SiOF2 (Pbcm, No. 57) was studied in ML-r2SCAN+rVV10 shifted to the HSE06 gap, where its refractive index extrapolated to infinite wavelength equals 1.379.
Within ML-r2SCAN+rVV10 shifted to the HSE06 gap, Cs4NpCo2CuI14 (Cmcm, No. 63) is found to have a refractive index extrapolated to infinite wavelength of 2.19.
Within ML-r2SCAN+U shifted to the HSE06 gap, Cr3Co2Sn7F26 (P63/mcm) is found to have a refractive index extrapolated to infinite wavelength of 1.71.
Rb2CaCdP2 (P-4m2, No. 115) was studied in ML-r2SCAN+rVV10 shifted to the HSE06 gap, where its refractive index extrapolated to infinite wavelength equals 2.54.
Within ML-r2SCAN shifted to the HSE06 gap + spin-orbit coupling, KTlAg2Te2 (P-3m1, No. 164) is found to have a refractive index extrapolated to infinite wavelength of 3.10.
Ce2O2ClBr (P4mm, No. 99) was studied in ML-r2SCAN+U shifted to the HSE06 gap, where its refractive index extrapolated to infinite wavelength equals 1.97.
Within ML-r2SCAN shifted to the HSE06 gap + spin-orbit coupling, tricalcium magnesium disilicate (C2/c, No. 15) is found to have a refractive index extrapolated to infinite wavelength of 1.72.
Within ML-r2SCAN shifted to the HSE06 gap, BaMoN3 (P1) is found to have a refractive index extrapolated to infinite wavelength of 2.97.